At the ML-r2SCAN level, Ti alloyed with Ir (T = 750 K) shows a free energy change per solute atom on segregation from the bulk to grain boundaries of -0.5 eV.